Estimated by a model fitted to DFT

{"compound": "film of Pd₂B(010) on β-Co(111)", "method": "ML-r2SCAN+rVV10", "interface separation energy [J m-2]": 3.22}
{"compound": "film of IrGe₄(0001) on TaIr₃(111)", "method": "ML-r2SCAN+rVV10", "interface separation energy [J m-2]": 3.55}
{"compound": "film of AuSn(101̄1) on Ti₂GaN(101̄0)", "method": "ML-r2SCAN+rVV10", "interface separation energy [J m-2]": 1.59}
{"compound": "film of AuZn(100) on PtGe(101)", "method": "ML-r2SCAN+rVV10", "interface separation energy [J m-2]": 2.54}
{"compound": "film of HfC(100) on KSmS₂(101̄1)", "method": "ML-r2SCAN+rVV10", "remark": "this method failed a lab check: work of separation", "interface separation energy [J m-2]": 0.45}
{"compound": "film of Tm(101̄1) on YbHg(100)", "method": "ML-r2SCAN+rVV10", "interface separation energy [J m-2]": 2.43}
{"compound": "film of CuZn(110) on Ti-terminated Ti₂SC(0001)", "method": "ML-r2SCAN+rVV10", "remark": "this method has passed no lab check, and failed one on pairs that react", "work of interfacial separation per unit area [J m-2]": 3.76}
{"compound": "film of Ti(0001) on Ca-terminated CaTiO₃(010)", "method": "ML-r2SCAN+rVV10", "remark": "this method failed a lab check: a work of adhesion's change between two substrates", "work of interfacial separation per unit area [J m-2]": 1.86}
{"compound": "film of Al(111) on Ti(101̄0)", "method": "ML-r2SCAN+rVV10", "interface separation energy [J m-2]": 3.44}
{"compound": "film of Zr₅Si₃(0001) on Co₂MnGa(111)", "method": "ML-r2SCAN+rVV10", "interface separation energy [J m-2]": 4.33}
{"compound": "film of YGe₃(021) on LaMg(110)", "method": "ML-r2SCAN+rVV10", "interface separation energy [J m-2]": 2.22}
{"compound": "film of Mo₂C(010) on Na₂S(111)", "method": "ML-r2SCAN+rVV10", "remark": "this method failed a lab check: work of separation", "interface separation energy [J m-2]": 0.99}